At room temperature the ML-estimated melting point of cubic Cl6Cs3Eu (Fm-3m) is approximately 893 K. At room temperature the ML-estimated Hill shear modulus of Nb2Ce is approximately 18 GPa. At room temperature the ML-estimated band gap of Ca2Mg(BO3)2 is approximately 7.20 eV. At room temperature the ML-estimated band gap of Ba2TaTlSe6 is approximately 1.43 eV. At room temperature the ML-estimated formation enthalpy of DySe3 is approximately -1.4 eV/at.. At room temperature the ML-estimated volume per atom of triclinic Nb13Sn8P3 (P-1) is approximately 19.2 Å^3. At room temperature the ML-estimated band gap of orthorhombic Cs2FeO2 (Cmc21) is approximately 1.52 eV. At room temperature the ML-estimated volume per atom of MoSeCl4 is approximately 26 Å^3. At room temperature the ML-estimated melting point of YbScO3 is approximately 3024 K. At room temperature the ML-estimated a lattice parameter of cubic Sc0.8Fe3.2NiZnO8 (Fd-3m) is approximately 9.4 Å. At room temperature the ML-estimated coefficient of thermal conductivity of CuCaSeS is approximately 2.6 W/(m K). At room temperature the ML-estimated band gap of Rb2Ba3Nd6Sm2S16 is approximately 2.26 eV. At room temperature the ML-estimated volume per atom of Y0.6Eu0.4Pd3S4 is approximately 18.2 Å^3. At room temperature the ML-estimated elastic constant C33 of Hf6PtSb2 is approximately 190 GPa. At room temperature the ML-estimated band gap of Cs2NaLuCl5.25I0.75 is approximately 6.23 eV. At room temperature the ML-estimated band gap of KTlSe2 is approximately 1.95 eV.